Approximate values from a learned model for known or invented materials (not simulated directly)

Formula & Method & Remark & Work of separation (WoS) [J m-2] \\
\hline
NiSi(011) with a Nb$_3$Au(100) overlayer, coincidence cell 3 & ML-r²SCAN+rVV10 & this method failed a lab check & 4.1 \\
WSe$_2$(0001) with a Ti$_2$O(0001) overlayer & ML-r²SCAN+rVV10 & this method failed a lab check & 1.7 \\
Mg(10-10) with a NdMg$_2$(111) overlayer & ML-r²SCAN+rVV10 & this method failed a lab check & 1.6 \\
MgAu(111) with a tetragonal BaTiO$_3$(100) overlayer & ML-r²SCAN+rVV10 & this method failed a lab check & 1.6 \\
Ba$_3$SiO$_5$(001) with a CrB$_4$(001) overlayer & ML-r²SCAN+rVV10 & this method failed a lab check & 1.5 \\
R-3m Pt2Te3(0001) on I-42d ZnCN2(100), fit 2 & ML-r²SCAN+rVV10 & this method failed a lab check & 0.3 \\
Zr(0001) with a PrPt$_2$(100) overlayer & ML-r²SCAN+rVV10 & this method failed a lab check & 3.6 \\
Pm-3m ScRh3(110) on P4mm BaTiO3(100), fit 2 & ML-r²SCAN+rVV10 & this method failed a lab check & 2.4 \\
I4/mmm SrGa4(103) on R-3 MgPdF6(01-12) & ML-r²SCAN+rVV10 & this method failed a lab check & 3.8 \\
DyCl$_3$(001) with a RuAl(100) overlayer & ML-r²SCAN+rVV10 & this method failed a lab check & 1.0 \\
NbRu(101) with a WSi$_2$(001) overlayer & ML-r²SCAN+rVV10 & this method failed a lab check & 4.5 \\
MgBe$_2$N$_2$(0001) with an Ag(111) overlayer & ML-r²SCAN+rVV10 & this method failed a lab check & 0.8 \\
I4/mmm TiAl3(001) on Pbam Bi2Al4O9(010) & ML-r²SCAN+rVV10 & this method failed a lab check & 1.6 \\
GaP(110) with a TiS$_3$(10-1) overlayer & ML-r²SCAN+rVV10 & this method failed a lab check & 0.5 \\
I4/mcm Ta5Ge3(101) on Fm-3m Cu(111), fit 2 & ML-r²SCAN+rVV10 & this method failed a lab check & 3.4 \\
F-43m InP(100) on F-43m AlAs(110) & ML-r²SCAN+rVV10 & this method failed a lab check & 1.2 \\
CoSb$_3$(110) with a TiAl$_3$(001) overlayer & ML-r²SCAN+rVV10 & this method failed a lab check & 2.6 \\
Cmcm NiB(110) on P-4m2 AlInP2(100) [zincblende (110)] & ML-r²SCAN+rVV10 & this method failed a lab check & 1.9 \\
tetragonal BaTiO$_3$(110) with a LaCu$_2$(10-11) overlayer, coincidence cell 2 & ML-r²SCAN+rVV10 & this method failed a lab check & 1.8 \\
MgSb$_2$O$_6$(101) with a W$_5$Si$_3$(101) overlayer & ML-r²SCAN+rVV10 & this method failed a lab check & 2.9 \\
P63/mmc WSe2(0001) on R-3 Ba2BiSbO6(11-20), fit 2 & ML-r²SCAN+rVV10 & this method failed a lab check & 0.3 \\
Im-3m Li(100) on P63/mmc Li3P(0001) & ML-r²SCAN+rVV10 & this method failed a lab check & 0.7 \\
Ir$_4$Si$_5$(100) with a SiO$_2$(101) [P4$_1$2$_1$2] overlayer & ML-r²SCAN+rVV10 & this method failed a lab check & 2.4 \\
Cu$_2$ZnSnS$_4$(100) with a PbClF(001) overlayer & ML-r²SCAN+rVV10 & this method failed a lab check & 0.2 \\
PrOBr(001) with a Li(100) overlayer & ML-r²SCAN+rVV10 & this method failed a lab check & 0.2 \\
CaSc$_2$O$_4$(100) with a MnPt(110) overlayer & ML-r²SCAN+rVV10 & this method failed a lab check & 1.3 \\
ZrGeTe$_4$(010) with a MnIr(112) overlayer & ML-r²SCAN+rVV10 & this method failed a lab check & 1.8 \\
TaB$_2$(10-11) with a Pt$_3$Ge(112) overlayer & ML-r²SCAN+rVV10 & this method failed a lab check & 3.2 \\
ferroelectric orthorhombic HfO$_2$(100) with a RbIO$_3$(11-20) overlayer & ML-r²SCAN+rVV10 & this method failed a lab check & 1.0 \\
Ca$_4$Sb$_2$O(001) with a Sr$_3$SnO(100) overlayer & ML-r²SCAN+rVV10 & this method failed a lab check & 0.9 \\
TiAl$_3$(101) with a Ca$_5$P$_3$O$_{12}$F(0001) overlayer & ML-r²SCAN+rVV10 & this method failed a lab check & 1.0 \\
monoclinic HfO$_2$(11-1) with a P(010) overlayer & ML-r²SCAN+rVV10 & this method failed a lab check & 0.4 \\